# Neural-network predictions (not calculations)

When a neutral Pt vacancy in RhPt3Al in Cmcm (Pt-rich) is calculated with ML-r2SCAN, the E_form is 1.2 eV. When the (001) surface of ErHf2 in I4/mmm is calculated with ML-RPBE, the ΔE_CO* (RPBE) is -3.1 eV. We ran ML-r2SCAN+rVV10 on Pt(001) on top of fluorite-structured NiSi2(110) (remark: this method failed a lab check) and found that its work of separation is 4.6 J m-2. When the (001) surface of Ni2Ge3O8 in C2/m is calculated with ML-r2SCAN, the IP is 6.4 eV.